Estimated by a model fitted to DFT

compound & space group & system & theory & remark & result \\
\hline
sinoite (Si2N2O) & - & I at a site normally held by O immediately neighbouring a single Re atom replacing Si & ML-predicted HSE06 & shallow levels aren't counted & energy of the 0/-1 transition above the valence band top 5.04 eV \\
2H-AlN & - & oxygen interstitial beside yttrium on the aluminum site & ML-predicted HSE06 & shallow levels aren't counted & transition level above valence band (+1/0) 0.47 eV \\
4H-SiC & - & single Au atom replacing Si and B at a site normally held by Si side by side & surrogate HSE06 & shallow levels aren't counted & transition level above valence band (0/-1) 0.7 eV \\
zinc-blende ZnSe & - & 1NN complex of Zr occupying one Zn site with Al substituting for Zn & ML-estimated HSE06 & shallow levels aren't counted & ε(+3/+2) referenced to the valence band edge 1.5 eV \\
rutile TiO2 & - & nearest-neighbor pair of an extra, interstitial Fe atom and a F atom occupying an O site & ML-estimated HSE06 & shallow levels aren't counted & +4/+3 level relative to the VBM 1.01 eV \\
C & Fd-3m & vanadium (V, which isn't a vacancy) on C's site next to interstitial Fe & estimated HSE & shallow levels aren't counted & ε(2+/+) − Ev 0.99 eV \\
hafnon, HfSiO4 & - & La on Hf's site next to a vacancy of Si & ML-predicted HSE06 & shallow levels aren't counted & +1/0 level, VBM-referenced 0.71 eV \\
zinc-blende InP & - & first-neighbour pair formed by the Ge-on-In substitution and Ta on the In sublattice & ML-HSE06 & shallow levels aren't counted & transition level for +2/+1 relative to the VBM 0.91 eV \\
silicon & - & 1NN complex of a single Pd atom replacing Si with interstitial F & ML-HSE06 & shallow levels aren't counted & energy of the +1/0 transition above the valence band top 0.62 eV \\
HfZrO4 & Pc & Li occupying one Zr site adjacent to F occupying one O site, an ordered alloy & estimated HSE06 & shallow levels aren't counted & transition level above valence band (+1/0) 0.9 eV \\
alpha-quartz SiO2 & - & 1NN complex of one Sr atom in place of a host Si atom with F at a site normally held by O & surrogate HSE06 & shallow levels aren't counted & transition level above valence band (0/-1) 2.23 eV \\
o-HfO2 & Pca21 & Ta_Hf-Ti_Hf pair & surrogate HSE06 & shallow levels aren't counted & ε(-3/-4) referenced to the valence band edge 5.51 eV \\